Within ML-r2SCAN, Al₆GeP₄Se₅ [No. 44] is found to have an incompressibility of 56 GPa.
Within ML-r2SCAN, Fe₂O₅Zr(010) surface [No. 26] is found to have a VBM depth below vacuum of 6.32 eV.